Surrogate-model predictions

Calculations on LiPb(01$\bar{1}$2) (R$\bar{3}$m) on MoTe$_2$(0001) (P6$_3$/mmc) with surrogate r²SCAN+rVV10 (remark: this method failed a lab check: work of separation) yield an ideal work of separation of 0.44 J/m². Calculations on TiSe(10$\bar{1}$0) (P6$_3$/mmc) on TaN(10$\bar{1}$0) (P$\bar{6}$m2) with surrogate r²SCAN+rVV10 yield an ideal work of separation of 0.69 J/m². With surrogate r²SCAN+rVV10, we obtain for TbN(100) (Fm$\bar{3}$m) on ScN(100) (Fm$\bar{3}$m) an ideal work of separation of 1.16 J/m². Calculations on Pm-3m ScPt3(100) on Cmc21 Rb2Se3(110) with surrogate r²SCAN+rVV10 (remark: this method failed a lab check: work of separation) yield an ideal work of separation of 1.31 J/m². With surrogate r²SCAN+rVV10, we obtain for PdCu$_3$(110) (Pm$\bar{3}$m) on Cr(110) (Im$\bar{3}$m) an ideal work of separation of 3.83 J/m². Calculations on YZn(100) (Pm$\bar{3}$m) on Ru$_4$Si$_3$(001) (Pnma) with surrogate r²SCAN+rVV10 yield an ideal work of separation of 3.37 J/m². With surrogate r²SCAN+rVV10, we obtain for IrSi(101) (Pnma) on Ni$_3$N(10$\bar{1}$1) (P6$_3$22) an ideal work of separation of 4.22 J/m². Calculations on ZrO$_2$(001) (P4$_2$/nmc) on Lu$_2$O$_3$(100) (Ia$\bar{3}$) with surrogate r²SCAN+rVV10 yield an ideal work of separation of 2.19 J/m². Calculations on CoPt(101) (P4/mmm) on CoGe(110) (C2/m) with surrogate r²SCAN+rVV10 yield an ideal work of separation of 3.34 J/m². Calculations on YCu$_5$(10$\bar{1}$0) (P6/mmm) on MnF$_2$(101) (P4$_2$/mnm) with surrogate r²SCAN+rVV10 (remark: this method failed a lab check: work of separation) yield an ideal work of separation of 1.8 J/m². Calculations on P4/mmm FePt(101) on R-3m Bi(01-12) with surrogate r²SCAN+rVV10 yield an ideal work of separation of 2.17 J/m². With surrogate r²SCAN+rVV10, we obtain for Fd-3m Si(111) on C2/c BiO2(111) an ideal work of separation of 5.3 J/m². With surrogate r²SCAN+rVV10, we obtain for TiSi(110) (Pnma) on K$_3$AuO(110) (Pm$\bar{3}$m) (remark: this method failed a lab check: work of separation) an ideal work of separation of 2.01 J/m². Calculations on a Cu(001) coating on Ti-terminated Ti$_3$SiC$_2$(0001) with surrogate r²SCAN+rVV10 (remark: this method has passed no lab check, and failed one on pairs that react) yield an ideal work of separation of 4.29 J/m². With surrogate r²SCAN+rVV10, we obtain for a RuAl(110) coating on NiSi(210) (remark: this method has passed no lab check, and failed one on pairs that react) an ideal work of separation of 3.74 J/m². With surrogate r²SCAN+rVV10, we obtain for Fd-3m HfW2(111) on P-6m2 InSe(0001) (remark: this method failed a lab check: work of separation) an ideal work of separation of 2.3 J/m². With surrogate r²SCAN+rVV10, we obtain for a CuZn(110) coating on HfGeO$_4$(001) (remark: this method failed a lab check: a work of adhesion's change between two substrates) an ideal work of separation of 0.64 J/m². Calculations on ZrAl$_3$(001) (I4/mmm) on V$_8$N(100) (P4$_2$/mnm) with surrogate r²SCAN+rVV10 yield an ideal work of separation of 4.3 J/m². Calculations on Fm-3m ThSe(100) on Pm-3m MgAg(110) with surrogate r²SCAN+rVV10 yield an ideal work of separation of 1.08 J/m². With surrogate r²SCAN+rVV10, we obtain for YB$_{12}$(110) (Fm$\bar{3}$m) on Dy$_2$O$_3$(110) (Ia$\bar{3}$) (remark: this method failed a lab check: work of separation) an ideal work of separation of 2.66 J/m². With surrogate r²SCAN+rVV10, we obtain for CoSi$_2$(110) (Fm$\bar{3}$m) on PrAlO$_3$(10$\bar{1}$4) (R$\bar{3}$c) (remark: this method failed a lab check: work of separation) an ideal work of separation of 1.51 J/m². With surrogate r²SCAN+rVV10, we obtain for V(100) (Im$\bar{3}$m) on W(110) (Im$\bar{3}$m) an ideal work of separation of 5.12 J/m². With surrogate r²SCAN+rVV10, we obtain for Sr$_3$SnO(100) (Pm$\bar{3}$m) on Ag$_2$SeO$_4$(111) (Fddd) (remark: this method failed a lab check: work of separation) an ideal work of separation of 2.86 J/m². Calculations on R-3m RbTmO2(10-14) on Fm-3m Cs2TeCl6(110) with surrogate r²SCAN+rVV10 yield an ideal work of separation of 0.4 J/m².